Estimates, from a fitted model

For each compound: ML-estimated compression modulus [gigapascals]; ML-estimated heat conductivity [W/(cm K)]
Rb2Mo3Au10 | 90 0.12
Tl2SeCl6 | 20 0.0056
CsCa5P3H2 | 34 0.019
Si2Pt | 170 0.30
Rb2PtSe2 | 35 0.013
Pt(AsS3)2 | 31 0.09
Fe2.698Co0.142O4 | 200 0.08
TbCrN3 | 160 0.065